Estimates for ideal, clean interfaces

* CuAu(001) grown on PtSi(011): ML-predicted r²SCAN+rVV10 work of separation 3.06 J/m²
* AgCl(110) grown on PbCl$_2$(100): ML-predicted r²SCAN+rVV10 work of separation 0.4 J/m²
* Al(001) on PbO(001) (litharge structure): ML-predicted r²SCAN+rVV10 (remark: this method failed a lab check: a work of adhesion's change between two substrates) work of separation 0.4 J/m²
* TlInS$_2$(10$\bar{1}$0) grown on Bi$_2$Te$_2$Se(0001): ML-predicted r²SCAN+rVV10 work of separation 0.22 J/m²